Machine-learning estimates, not calculations

According to ML-predicted r²SCAN+rVV10, a P4/nmm HfSiS(001)/Pnnm FeP₂(101) stack (remark: this method failed a lab check: work of separation) has a work of separation per unit area of 0.89 J m⁻².
At the ML-predicted r²SCAN+rVV10 level, an I4/mmm TiGa₃(001)/F4̄3m ZnS(100) stack (remark: this method failed a lab check: work of separation) shows a work of separation per unit area of 1.88 J m⁻².
According to ML-predicted r²SCAN+rVV10, P63/mmc PtSb(10-10) on I-42m V3S(110) has a work of separation per unit area of 1.87 J m⁻².
At the ML-predicted r²SCAN+rVV10 level, a P6₃/mmc Cd(101̄1)/Im3̄m Na(111) stack shows a work of separation per unit area of 1.05 J m⁻².
At the ML-predicted r²SCAN+rVV10 level, C2/c Ba2ZnO3(001) on Pbca PdSe2(001) shows a work of separation per unit area of 0.69 J m⁻².
At the ML-predicted r²SCAN+rVV10 level, an I4/m Nb₄N₅(001)/P4₂/mnm MgF₂(100) stack (remark: this method failed a lab check: work of separation) shows a work of separation per unit area of 1.04 J m⁻².
According to ML-predicted r²SCAN+rVV10, Fm-3m CoSi2(110) on Pbcm PbO(100) (remark: this method failed a lab check: work of separation) has a work of separation per unit area of 0.54 J m⁻².
According to ML-predicted r²SCAN+rVV10, P63/mmc Zr(10-11) on Fm-3m NaI(110) (remark: this method failed a lab check: work of separation) has a work of separation per unit area of 0.78 J m⁻².
According to ML-predicted r²SCAN+rVV10, a Pm3̄m SrTl(111)/R3̄m Ba₃P₂O₈(0001) stack (remark: this method failed a lab check: work of separation) has a work of separation per unit area of 1.01 J m⁻².
According to ML-predicted r²SCAN+rVV10, Cmcm TaB(010) on Pm-3m MgAu(111) has a work of separation per unit area of 3.32 J m⁻².
According to ML-predicted r²SCAN+rVV10, a Cmcm TiSi₂(010)/Pnma GdAlO₃(100) stack (remark: this method failed a lab check: work of separation) has a work of separation per unit area of 1.8 J m⁻².
At the ML-predicted r²SCAN+rVV10 level, P-6m2 NbN(10-10) on P-62m SrAs(10-10) (remark: this method failed a lab check: work of separation) shows a work of separation per unit area of 1.33 J m⁻².
At the ML-predicted r²SCAN+rVV10 level, Cmcm HfGe2(010) on Fd-3m LaNi2(111) shows a work of separation per unit area of 2.75 J m⁻².
At the ML-predicted r²SCAN+rVV10 level, a P3̄m1 PtSe₂(0001)/P6₃/mmc MoS₂(0001) stack (remark: this method failed a lab check: work of separation) shows a work of separation per unit area of 0.32 J m⁻².
According to ML-predicted r²SCAN+rVV10, an I4/mcm Mo₅Si₃(110)/I4/mmm Mn₂Au(110) stack has a work of separation per unit area of 3.27 J m⁻².
According to ML-predicted r²SCAN+rVV10, a P6/mmm YCu₅(101̄0)/Cmc2₁ Rb₂S₃(100) stack (remark: this method failed a lab check: work of separation) has a work of separation per unit area of 2.44 J m⁻².